Estimates for ideal, clean interfaces

We ran surrogate r2SCAN+rVV10 on R3m InSe(0001) on Fm-3m K2PtCl6(111) and found that its work per unit area to separate the interface into two free surfaces is 0.24 J m-2. When Cu(110) on top of Rb$_{2}$TeCl$_{6}$(110) is calculated with surrogate r2SCAN+rVV10 (remark: this method failed a lab check: work of separation), the work per unit area to separate the interface into two free surfaces is 0.42 J m-2. We ran surrogate r2SCAN+rVV10 on LaP(100) on top of BaAgP(10$\bar{1}$0) and found that its work per unit area to separate the interface into two free surfaces is 1.02 J m-2. When Cu$_{3}$Au(110) on top of TiW(110) [bcc (110)] is calculated with surrogate r2SCAN+rVV10, the work per unit area to separate the interface into two free surfaces is 4.02 J m-2. We ran surrogate r2SCAN+rVV10 on NdPt$_{2}$(110) on top of Sb$_{2}$Te(0001) and found that its work per unit area to separate the interface into two free surfaces is 1.72 J m-2. When SiTe$_{2}$(0001) on top of Ti$_{5}$Si$_{3}$(0001) is calculated with surrogate r2SCAN+rVV10, the work per unit area to separate the interface into two free surfaces is 2.72 J m-2. We ran surrogate r2SCAN+rVV10 on Im-3m V(110) on Pnma NiGe(001) and found that its work per unit area to separate the interface into two free surfaces is 3.78 J m-2. We ran surrogate r2SCAN+rVV10 on Li(110) on top of MoP$_{2}$(010) and found that its work per unit area to separate the interface into two free surfaces is 2.1 J m-2. We ran surrogate r2SCAN+rVV10 on Cs$_{2}$S(001) on top of Bi$_{2}$SiO$_{5}$(100) and found that its work per unit area to separate the interface into two free surfaces is 0.91 J m-2. When a film of Sn(100) on La$_{2}$SiO$_{5}$($\bar{1}$01) is calculated with surrogate r2SCAN+rVV10 (remark: this method failed a lab check: a work of adhesion's change between two substrates), the reversible work per unit area to separate the interface into two free surfaces is 0.52 J m-2. When PaAs$_{2}$(001) on top of Sn(110) is calculated with surrogate r2SCAN+rVV10, the work per unit area to separate the interface into two free surfaces is 1.13 J m-2. When YPd$_{3}$(110) on top of Pr$_{2}$O$_{2}$Te(103) is calculated with surrogate r2SCAN+rVV10 (remark: this method failed a lab check: work of separation), the work per unit area to separate the interface into two free surfaces is 1.74 J m-2. We ran surrogate r2SCAN+rVV10 on hexagonal Co(10$\bar{1}$1) on top of V$_{3}$Sn(100) and found that its work per unit area to separate the interface into two free surfaces is 4.02 J m-2. We ran surrogate r2SCAN+rVV10 on Ti$_{2}$InN(0001) on top of ZrAl$_{3}$(101) and found that its work per unit area to separate the interface into two free surfaces is 3.76 J m-2. When Pm-3m BaMoO3(110) on P63/mmc Hf(10-11) is calculated with surrogate r2SCAN+rVV10, the work per unit area to separate the interface into two free surfaces is 3.19 J m-2. We ran surrogate r2SCAN+rVV10 on Cr(110) on top of ThCu$_{2}$P$_{2}$(0001) (remark: this method failed a lab check: work of separation) and found that its work per unit area to separate the interface into two free surfaces is 2.79 J m-2.